Surrogate-model predictions

According to ML-predicted HSE06, a P–C defect pair (P_{O}–C_{Mg}) in magnesium monoxide (Fm-3m, cubic) has a binding energy (positive if they attract) (C_Mg(0) + P_O(-1) → C_Mg–P_O(-1)) of 2.9 eV.

At the ML-estimated HSE06 level, a Cu–P defect pair (Cu_{i}–P_{C}) in cubic diamond (carbon) shows a binding energy (positive if they attract) (P_C(0) + Cu_i(-1) → P_C–Cu_i(-1)) of 1.67 eV.

According to ML-HSE06, a W–Ti defect pair (W_{Mo}–Ti_{Mo}) in molybdenite (moly disulfide) (P6_3/mmc, hexagonal) has a binding energy (positive if they attract) (Ti_Mo(-1) + W_Mo(0) → Ti_Mo–W_Mo(-1)) of -0.1 eV.

According to ML-estimated HSE06, an O–Cd defect pair (O_{i}–Cd_{Al}) in α-aluminum(III) oxide (R-3c, rhombohedral) has a binding energy (positive if they attract) (Fermi level at mid-gap) of 0.28 eV.